Estimates for ideal, clean interfaces

orthorhombic BiVO4(010) deposited on rhombohedral AlF3(01-12) / ML-predicted r2SCAN+rVV10 / W_sep: 1.2 J/m^2
orthorhombic LaYO3(001) deposited on tetragonal AgInS2(101) / ML-predicted r2SCAN+rVV10 / W_sep: 1.3 J/m^2
cubic SiGe(110) deposited on monoclinic Y2Si2O7(010) / ML-predicted r2SCAN+rVV10 / W_sep: 0.7 J/m^2
R-3 CaMgC2O6(10-11) on R-3c Ga2O3(01-12) / ML-predicted r2SCAN+rVV10 / W_sep: 1 J/m^2
Pnma GeS(100) on I-42d CuAlTe2(001) / ML-predicted r2SCAN+rVV10 / W_sep: 0.3 J/m^2
P42/mnm MoO2(100) on R-3m CaCN2(01-12) / ML-predicted r2SCAN+rVV10 (remark: this method failed a lab check: work of separation) / W_sep: 0.5 J/m^2
cubic ZnGa2O4(100) deposited on tetragonal Cu2HgSiTe4(001) / ML-predicted r2SCAN+rVV10 / W_sep: 1 J/m^2
cubic TiRu(110) deposited on cubic PaIr3(100) / ML-predicted r2SCAN+rVV10 / W_sep: 5.3 J/m^2
Ag(001) on HfC(110) (rock salt structure) / ML-predicted r2SCAN+rVV10 (remark: this method has passed no lab check, and failed one on pairs that react) / W_sep: 2.4 J/m^2
cubic Mo(110) deposited on rhombohedral Ni3C(10-14) / ML-predicted r2SCAN+rVV10 / W_sep: 4.9 J/m^2
tetragonal FePt(101) deposited on orthorhombic Mg2PN3(100) / ML-predicted r2SCAN+rVV10 (remark: this method failed a lab check: work of separation) / W_sep: 1.3 J/m^2
hexagonal ZnO(0001)A deposited on cubic Si(111) / ML-predicted r2SCAN+rVV10 / W_sep: 2.7 J/m^2
Fm-3m Ca(100) on Pm-3n Mo3Si(100) / ML-predicted r2SCAN+rVV10 / W_sep: 2.3 J/m^2
cubic DyH2(111) deposited on cubic Ir(100) / ML-predicted r2SCAN+rVV10 / W_sep: 3.8 J/m^2
tetragonal CoSn2(101) deposited on hexagonal Co(10-10) / ML-predicted r2SCAN+rVV10 / W_sep: 2.8 J/m^2
cubic Nb3Te(110) deposited on tetragonal CdZnTe2(112) [zincblende (110)] / ML-predicted r2SCAN+rVV10 (remark: this method failed a lab check: work of separation) / W_sep: 2.1 J/m^2
P-4m2 AlInP2(112) [zincblende (110)] on Pm-3m BaZrO3(110) / ML-predicted r2SCAN+rVV10 / W_sep: 1.5 J/m^2
cubic RhSi(110) deposited on hexagonal Tm(0001) / ML-predicted r2SCAN+rVV10 / W_sep: 3.8 J/m^2
cubic InAs(110) deposited on orthorhombic BaNb2O6(010) / ML-predicted r2SCAN+rVV10 / W_sep: 0.6 J/m^2
monoclinic Nb2Se3(10-1) deposited on tetragonal AlInAs2(112) [zincblende (110)] / ML-predicted r2SCAN+rVV10 (remark: this method failed a lab check: work of separation) / W_sep: 0.3 J/m^2
tetragonal Pt3Ge(112) deposited on orthorhombic TaB(001) / ML-predicted r2SCAN+rVV10 / W_sep: 4.9 J/m^2
cubic RuAl(110) deposited on tetragonal Nb4N5(100) / ML-predicted r2SCAN+rVV10 / W_sep: 2.9 J/m^2
tetragonal Hf3Si2(110) deposited on cubic HfIr3(111) / ML-predicted r2SCAN+rVV10 / W_sep: 5.1 J/m^2
hexagonal Ti(10-10) deposited on cubic CaF2(110) / ML-predicted r2SCAN+rVV10 (remark: this method failed a lab check: work of separation) / W_sep: 1.2 J/m^2
La(001) deposited on aluminium diboride-type YB2(10−11) / ML-predicted r2SCAN+rVV10 (remark: this method has passed no lab check, and failed one on pairs that react) / W_sep: 2.1 J/m^2
cubic Al(111) deposited on tetragonal Sr4P2O(101) / ML-predicted r2SCAN+rVV10 (remark: this method failed a lab check: work of separation) / W_sep: 1.1 J/m^2
rhombohedral LaCuO3(01-12) deposited on tetragonal ThOS(001) / ML-predicted r2SCAN+rVV10 (remark: this method failed a lab check: work of separation) / W_sep: 1.7 J/m^2
orthorhombic ZrSi(010) deposited on cubic SmRh(110) / ML-predicted r2SCAN+rVV10 / W_sep: 2.9 J/m^2
tetragonal BaTiO3(110) deposited on cubic KTaO3(110) / ML-predicted r2SCAN+rVV10 / W_sep: 2.9 J/m^2
P63/mmc Re(0001) on Pm-3m ScPt3(111) / ML-predicted r2SCAN+rVV10 / W_sep: 5.1 J/m^2
R-3m RbHoSe2(10-14) on R-3m B6P(10-11) / ML-predicted r2SCAN+rVV10 / W_sep: 1.2 J/m^2
cubic Co2FeAl(100) deposited on tetragonal CoSn2(101) / ML-predicted r2SCAN+rVV10 / W_sep: 2.9 J/m^2